Read every value below as a machine-learned estimate of what the stated method would give, not as a calculation or measurement. Some random noise has been added.

For Co-terminated FeSi-type CoSi(111) coated with Au(111), with 9.0e14 atoms/cm² of B at the boundary (remark: this method has passed no lab check, and failed one on pairs that react), ML-estimated r²SCAN+rVV10 gives the impurity-modified work of separation as 1.8 J/m2.
Result for an interface holding 3.6 atoms of Si per square nanometre between TiN(001) and pseudobrookite-type Ta₃N₅(110) (remark: this method failed its lab check), ML-estimated r²SCAN+rVV10 level, work of separation after relaxation: about 0.6 J/m2.
The short answer is that the ML-estimated r²SCAN work of separation (relaxed separated slabs minus the joined interface, per unit area, with the impurity on its preferred side) for andalusite-type Al₂SiO₅(001) covered first with an amount of O equivalent to 0.56 ML and then with W(110) (remark: not checked against measurements) is about 0.71 J/m2.
For a system consisting of Cr(110) bonded to HfO₂(-111) (baddeleyite type) with 5.7 S atoms per square nanometre in between (remark: this method failed a lab check: a work of adhesion's change between two substrates), the ML-estimated r²SCAN+rVV10 relaxed separation work (lower of the values for leaving the impurity on the film or on the substrate) is 0.8 J/m2.
